Values estimated by a neural network for real and hypothetical materials:

Calculations on CuIn3Sb2Se2 (C2/m) with ML-DFT-r2SCAN yield a predicted energy gap of 0.00 eV.
Calculations on HgMn(SCN)4 (I-4) with ML-r²SCANh yield a predicted energy gap of 3.43 eV.
Calculations on Ca3Y6VCu3O16 (Cmme) with ML-r²SCAN+U yield a predicted energy gap of 1.22 eV.
Calculations on AcBi2P (Pm) with ML-DFT-r2SCAN yield a predicted energy gap of 0.00 eV.
Calculations on double perovskite Sr2ErNbO6 with ML-DFT-r2SCAN (remark: 4f levels left out) yield a predicted energy gap of 3.79 eV.
With ML-DFT-r2SCAN, we obtain for ScRh4In3 (Im-3m) a predicted energy gap of 0.00 eV.
Calculations on RbKZnBr4 (P21/m) with ML-r²SCAN+rVV10 yield a predicted energy gap of 4.30 eV.
Calculations on Os15PdSi16 (R3) with ML-DFT-r2SCAN yield a predicted energy gap of 0.07 eV.
Calculations on HAg2Ge (P4/nmm) with ML-DFT-r2SCAN yield a predicted energy gap of 0.00 eV.
Calculations on Ba8Au3N (C222) with ML-DFT-r2SCAN yield a predicted energy gap of 0.00 eV.
Calculations on Cs2PuBr4F2 (C2/m) with ML-r²SCAN+rVV10 yield a predicted energy gap of 1.11 eV.
With ML-DFT-r2SCAN, we obtain for Ba2Mg4Zn3Al (P-4m2) a predicted energy gap of 0.00 eV.
Calculations on Zn4MoRu3 (I4/mmm) with ML-DFT-r2SCAN yield a predicted energy gap of 0.00 eV.
With ML-DFT-r2SCAN, we obtain for La4MgAg3 (P3) a predicted energy gap of 0.00 eV.
Calculations on Hf2GaC3 (C2/m) with ML-DFT-r2SCAN yield a predicted energy gap of 0.00 eV.
Calculations on Rb3PtF7 (C2221) with ML-DFT-r2SCAN yield a predicted energy gap of 3.06 eV.